Learned estimates of DFT results for real and hypothetical materials (not calculations):

Task: estimate the ML-DFT-r2SCAN result for Y3Au2 on GaN(0001).
Answer: interfacial energy γ 0.11 J m-2

Q: What does ML-r²SCAN+rVV10 give for In2SbSe5 (space group C2/m)?
A: The formation enthalpy is -0.46 eV per atom.